Within ML-r2SCAN+rVV10, rhombohedral Li3LaO3 in R-3 is found to have a predicted bandgap of 4.56 eV.

Within ML-DFT-r2SCAN, Ti4W8Au3 in I4mm is found to have a predicted bandgap of 0.00 eV.

Within ML-r2SCAN+rVV10, orthorhombic Nd4SnGeS8 in Pca2_1 (remark: 4f levels left out) is found to have a predicted bandgap of 1.04 eV.

Within ML-DFT-r2SCAN, tetragonal Y2ThFe4Rh2As2P4 in I4/mmm is found to have a predicted bandgap of 0.00 eV.